Surrogate-model predictions

{"formula": "cubic LiGa (110) on cubic Fe (100)", "xc": "surrogate r2SCAN+rVV10", "work per unit area to separate the interface into two free surfaces [J m-2]": 2.9}
{"formula": "Au(001) on Si-ended V3Si(111) (A15 structure)", "xc": "surrogate r2SCAN+rVV10", "remark": "this method has passed no lab check, and failed one on pairs that react", "reversible work per unit area to separate the interface into two free surfaces [J m-2]": 3.25}
{"formula": "monoclinic MoTe2 (001) on tetragonal HfO2 (100)", "xc": "surrogate r2SCAN+rVV10", "remark": "this method failed a lab check: work of separation", "work per unit area to separate the interface into two free surfaces [J m-2]": 0.44}
{"formula": "hexagonal YCo5 (0001) on rhombohedral IrF3 (0001)", "xc": "surrogate r2SCAN+rVV10", "remark": "this method failed a lab check: work of separation", "work per unit area to separate the interface into two free surfaces [J m-2]": 3.17}
{"formula": "rhombohedral HgIn (10-14) on tetragonal HfSiS (001)", "xc": "surrogate r2SCAN+rVV10", "work per unit area to separate the interface into two free surfaces [J m-2]": 0.49}
{"formula": "monoclinic Cu6Sn5 (110) on orthorhombic SrCaSi (001)", "xc": "surrogate r2SCAN+rVV10", "remark": "this method failed a lab check: work of separation", "work per unit area to separate the interface into two free surfaces [J m-2]": 1.68}
{"formula": "cubic BaMoO3 (100) on cubic V (100)", "xc": "surrogate r2SCAN+rVV10", "work per unit area to separate the interface into two free surfaces [J m-2]": 3.95}
{"formula": "hexagonal ZrB2 (0001) on tetragonal FePt (001)", "xc": "surrogate r2SCAN+rVV10", "work per unit area to separate the interface into two free surfaces [J m-2]": 5.65}
{"formula": "Pm-3m Rb3AuO(110) on Pnma Sb2S3(100)", "xc": "surrogate r2SCAN+rVV10", "work per unit area to separate the interface into two free surfaces [J m-2]": 0.57}
{"formula": "Rh(001) on CaF2(110) (fluorite structure)", "xc": "surrogate r2SCAN+rVV10", "remark": "this method failed a lab check: a work of adhesion's change between two substrates", "reversible work per unit area to separate the interface into two free surfaces [J m-2]": 0.72}
{"formula": "Fm-3m PaAs(100) on Fd-3m Ge(100)", "xc": "surrogate r2SCAN+rVV10", "remark": "this method failed a lab check: work of separation", "work per unit area to separate the interface into two free surfaces [J m-2]": 1.82}
{"formula": "cubic HoRh (110) on cubic GaAs (110)", "xc": "surrogate r2SCAN+rVV10", "remark": "this method failed a lab check: work of separation", "work per unit area to separate the interface into two free surfaces [J m-2]": 2.11}